{"compound": "amorphous Mg0.5Al0.3Ti0.2O1.35", "method": "an ML model of a learned potential", "specific mass [g/cm3]": 3.28}